CdLi₂Se₃SiTe in Cm, #8, V_Te center
functional: ML-DD-RSH-CAM
remark: further charges may be stable
(0/1-) thermodynamic transition level above the valence band edge: 2.6 eV

TiNb5C5 in Cm
functional: ML-r²SCAN
predicted band gap Eg: 0.0 eV

ordered Ca₂SnSe₀.₅S₃.₅ in Pbam, #55
functional: ML-r2SCAN and r2SCAN+rVV10
high-frequency dielectric constant: 6.2

cubic C(111) grown on Ca₂SiO₄(010)
functional: ML-r2SCAN+rVV10
remark: this method failed a lab check
interfacial work of separation: 1.5 J/m²

Mg₃N₄W in Pmn2₁, #31
functional: ML-HSE
predicted band gap Eg: 4.9 eV

NaSiSn₄Zn in P1, #1, temperature: 300
functional: ML-r2SCAN+rVV10
Tr(κL)/3 of the isotopically pure material at 300 K (BTE, r2SCAN functional): 1.1 W/mK

Cu₅In₆Pt in P2₁/m, #11
functional: ML-r²SCAN
heat of formation: -0.1 eV per atom

corundum-structured Ga₂O₃(11−20) with a W(110) overlayer
functional: ML-r2SCAN+rVV10
remark: this method failed a lab check
interfacial work of separation: 2.7 J/m²